Surrogate-model predictions

Calculations on a silver–beryllium defect pair (Ag_W–Be_W) in 2H-tungsten disulphide (P63/mmc, #194) with ML-estimated HSE06 hybrid DFT yield a binding energy (positive if they attract) (Ag_W(0) + Be_W(0) → Ag_W–Be_W(0)) of 1.22 eV. Calculations on Ta on Al's site next to interstitial O in wurtzite AlN (P63mc) with estimated HSE06 hybrid DFT yield a binding energy (positive if they attract) (Ta_Al(+2) + O_i(0) → Ta_Al–O_i(+2)) of 0.41 eV. Calculations on a barium–nickel defect pair (Ba_Hf–Ni_i) in monoclinic hafnia with ML-estimated HSE06 hybrid DFT yield a binding energy (positive if they attract) (Ba_Hf(-1) + Ni_i(+2) → Ba_Hf–Ni_i(+1)) of 1.49 eV. Calculations on Mo on Ga's site next to O on N's site in wurtzite GaN (P63mc) with ML-estimated HSE06 hybrid DFT yield a binding energy (positive if they attract) (Mo_Ga(0) + O_N(+1) + e⁻ → Mo_Ga–O_N(0)) of 0.55 eV. With ML-predicted HSE06 hybrid DFT, we obtain for a beryllium–oxygen defect pair (Be_i–O_i) in HZO (HfZrO4) (Pc, #7) (atomically ordered alloy) (remark: shallow levels aren't counted) a transition level above valence band (+3/+2) of 0.43 eV. With ML-HSE06 hybrid DFT, we obtain for a strontium–zinc defect pair (Sr_Al–Zn_Al) in sapphire (aluminum oxide) a binding energy (positive if they attract) (Sr_Al(+1) + Zn_Al(+1) → Sr_Al–Zn_Al(+2)) of 0.6 eV. With ML-estimated HSE06 hybrid DFT, we obtain for a gallium–sodium defect pair (Ga_Cu–Na_Cu) in cuprite copper(I) oxide (remark: shallow levels aren't counted) a transition level above valence band (+2/+1) of 0.72 eV. With estimated HSE06 hybrid DFT, we obtain for Co migration by the interstitial mechanism in ZnSe (F-43m) (zinc-blende, charge +2) a migration barrier of 0.45 eV. Calculations on a beryllium–lithium defect pair (Be_i–Li_i) in α-germanium with ML-predicted HSE06 hybrid DFT yield a binding energy (positive if they attract) (Fermi level at mid-gap) of 0.49 eV. Calculations on migration of the zinc interstitial in zirconium dioxide (ZrO2) (P21/c, #14) (monoclinic, q = +2) with ML-estimated r2SCAN meta-GGA yield a migration barrier of 2.16 eV. Calculations on Cd on Si's site next to Na on Si's site in alpha-quartz SiO2 (P3221) with ML-HSE06 hybrid DFT yield a binding energy (positive if they attract) (Cd_Si(0) + Na_Si(0) → Cd_Si–Na_Si(0)) of 3.27 eV. With ML-estimated HSE06 hybrid DFT, we obtain for a silver–phosphorus defect pair (Ag_Si–P_Si) in diamond cubic silicon (remark: shallow levels aren't counted) a transition level above valence band (0/-1) of 0.85 eV. Calculations on Ag on Si's site next to F on Si's site in 4H-SiC (P63mc) with ML-estimated HSE06 hybrid DFT (remark: shallow levels aren't counted) yield a transition level above valence band (+1/0) of 0.86 eV. With ML-r2SCAN meta-GGA, we obtain for migration of the Se_S–V_S pair in zinc sulphide (ZnS) (F-43m, #216) (zinc-blende, q = -2) a migration barrier of 2.95 eV. Calculations on a lutetium–sodium defect pair (Lu_Zn–Na_i) in B4 zinc(II) oxide with surrogate HSE06 hybrid DFT yield a binding energy (positive if they attract) (between neutral defects) of -0.43 eV. With estimated HSE06 hybrid DFT, we obtain for migration of the tantalum interstitial in cadmium telluride (CdTe) (F-43m, #216) (zinc-blende, q = +1) a migration barrier of 1.09 eV.